# Predictions of a model fitted to DFT for known or invented materials

We ran ML-PBE0 on hexagonal LaBi3O6 (lanthanum bismuth oxide) in P6/mmm and found that its enthalpy of formation is -1.63 eV per atom.

We ran ML-r2SCAN meta-GGA on monoclinic Hf5Ta3W4C12 (hafnium tantalum tungsten carbide) in C2/m and found that its enthalpy of formation is -0.62 eV per atom.

We ran ML-r2SCAN meta-GGA on trigonal O5 Se1 Tb4 in P-3m1 and found that its enthalpy of formation is -3.63 eV per atom.

We ran ML-HSE06 hybrid DFT on monoclinic Ba1 N2 Se2 Zr2 in C2/c and found that its enthalpy of formation is -1.75 eV per atom.

We ran ML-r2SCAN meta-GGA on TiCoSrIn in F-43m and found that its enthalpy of formation is 0.00 eV per atom.

When hexagonal Hf3Ru3SnNi2 intermetallic in P-62m is calculated with ML-r2SCAN meta-GGA, the enthalpy of formation is -0.54 eV per atom.

We ran ML-r2SCAN meta-GGA on orthorhombic Ba2F5 (barium fluoride) in Ibam and found that its enthalpy of formation is -3.64 eV per atom.

When rhombohedral Cd7 Ga8 O8 P8 Sn1 in R3m is calculated with ML-r²SCANh, the enthalpy of formation is -0.98 eV per atom.